Compound	Method	Remark	Work of separation [J/m²]
bilayer Nb3Cl8	ML-r2SCAN+rVV10	this method failed a lab check	0.232
BL Na2Pd(OH)6	ML-r2SCAN+rVV10	this method failed a lab check	0.602
BL SbTeO4(OH)	ML-r2SCAN+rVV10	this method failed a lab check	0.429
BL AgSbP2Se6	ML-r2SCAN+rVV10	this method failed a lab check	0.270
GaTe bilayer (space group No. 194)	ML-r2SCAN+rVV10	this method failed a lab check	0.232
BL BiPSe4	ML-r2SCAN+rVV10	this method failed a lab check	0.250
BL NbFeTe4	ML-r2SCAN+rVV10	this method failed a lab check	0.365
BL Na2Sn(SeH)6	ML-r2SCAN+rVV10	this method failed a lab check	0.254
bilayer CuS2Br	ML-r2SCAN+rVV10	this method failed a lab check	0.271
BL TiBr2	ML-r2SCAN+rVV10	this method failed a lab check	0.201
BL AuNbBr	ML-r2SCAN+rVV10	this method failed a lab check	0.320
BL VTe2Cl2	ML-r2SCAN+rVV10	this method failed a lab check	0.255